Sr solute in Ru at 500 K
functional: ML-r²SCAN
free energy of grain boundary segregation: -1.68 eV

In$_{0.9375}$Al$_{0.0625}$As$_{0.875}$Sb$_{0.125}$/AlAs$_{1-x}$Sb$_x$ (x = 0.9375), (001) orientation, at the in-plane lattice constant of GaSb
functional: ML-HSE06 with spin–orbit coupling
remark: this method failed a lab check
barrier height for electrons going from In$_{0.9375}$Al$_{0.0625}$As$_{0.875}$Sb$_{0.125}$ to AlAs$_{0.0625}$Sb$_{0.9375}$: 1.31 eV

Pt$_5$Hf$_4$SnS$_{20}$ (platinum hafnium tin sulfide) (P2/m)
functional: ML-r²SCAN+rVV10
electron effective mass m*: 0.70 m_0

single-layer MoSSe (S side down)/As (0001)
functional: ML-r²SCAN+rVV10
unrelaxed interfacial cleavage energy: 0.28 J/m²

amorphous silicon tantalum oxynitride (Si$_{0.59}$Ta$_{0.41}$O$_{1.22}$N$_{0.657}$)
functional: an ML model of a learned potential
density: 4.85 g/cm³

Ca4Ag (I4/m)
functional: ML-r²SCAN
estimated bandgap energy: 0.00 eV

Ag$_2$BF$_7$ (C2/c)
functional: ML-r²SCAN and HSE06
total (electronic + ionic) dielectric constant: 6.7

amorphous Ge$_{0.38}$Se$_{0.31}$Ga$_{0.16}$Te$_{0.15}$
functional: an ML model of a learned potential
density: 4.91 g/cm³

Si0.28125Ge0.625Sn0.09375/Si0.5Ge0.5 on Si0.5Ge0.5(001)
functional: ML-HSE06 with spin–orbit coupling
remark: this method failed a lab check
barrier height for electrons going from Si$_{0.28125}$Ge$_{0.625}$Sn$_{0.09375}$ to Si$_{0.5}$Ge$_{0.5}$: -0.09 eV

Pm-3n Nb3Pt(111) on Fd-3m ZnGa2O4(110)
functional: ML-r²SCAN+rVV10 with HSE06 band edges
remark: this method failed a lab check
n-type SBH: 0.62 eV

In2S3 (R-3c), S migration by the vacancy mechanism, charge: -2, path: the easiest
functional: ML-r²SCAN on a learned potential's paths
E$_m$: 1.00 eV

CsRb$_2$LiZnI$_6$ (P2$_1$)
functional: ML-r²SCAN+rVV10
electron effective mass m*: 0.45 m_0